Calculated results with some random noise added

formula & space group & case & method & remark & result \\
\hline
4H-silicon carbide & - & N replacing C neighboring F replacing C & approximate HSE & F_C–N_C(+4) may not be converged & transition level below conduction band (+4/+2) 2.46 eV \\
hexagonal La2O3 & P-3m1 & interstitial H & approximate HSE & - & transition level below conduction band (+1/-1) 2.02 eV \\